Surrogate-model predictions for known or invented materials (not simulated directly)

With ML-r2SCAN meta-GGA, we obtain for LaCaLiTeO6 (Pc, no. 7) (temp. 300 K) a κ_L (isotopically pure) of 2.43 W/(m K).

With ML-r²SCAN with HSE06 band edges, we obtain for TaV2 on Ga2AsSb(001) (remark: this method failed a lab check) a Φ_Bn of 0.16 eV.

With ML-r2SCAN meta-GGA, we obtain for amorphous Si0.55Mg0.45O1.39N0.1 (remark: a learned potential made the glass) an estimated electronic band gap taking tail states into account of 3.76 eV.

With ML-r²SCAN with HSE06 band edges, we obtain for F on O's site in Si7IrO16 (Cm) (remark: further charges may be stable) an ε(+1/0) − E_v of 1.75 eV.

With ML-r2SCAN meta-GGA, we obtain for PdAsF7 (Imma, no. 74) (remark: without LO-TO splitting) a highest optical phonon frequency at Γ of 754 1/cm.

Calculations on Mn2Si3Ge3 (Im-3m, no. 229) with ML-r2SCAN meta-GGA yield an estimated VBM–CBM gap of 0.00 eV.

Calculations on the cesium radium cobalt fluoride CsRaCoF6 (R-3m, no. 166) with ML-r²SCAN+U yield a ΔE_f of -3.08 eV per atom.

Calculations on Bi5PS5 (C2/m, no. 12) with ML-r2SCAN meta-GGA yield an estimated VBM–CBM gap of 0.00 eV.